Estimated by a model fitted to DFT

Pm-3n V3Si(110) on P212121 Ag2GeO3(001) / ML-r2SCAN+rVV10 (remark: this method failed a lab check: work of separation) / work of separation 4 J m⁻²
R32 Ni3Se2(10-11) on R-3 Ba2BiSbO6(01-12) / ML-r2SCAN+rVV10 (remark: this method failed a lab check: work of separation) / work of separation 0.8 J m⁻²
Ru(10-10) deposited on TiH₂(101) / ML-r2SCAN+rVV10 / work of separation 4.1 J m⁻²
CoSi₂(110) deposited on CaS(100) / ML-r2SCAN+rVV10 (remark: this method failed a lab check: work of separation) / work of separation 0.7 J m⁻²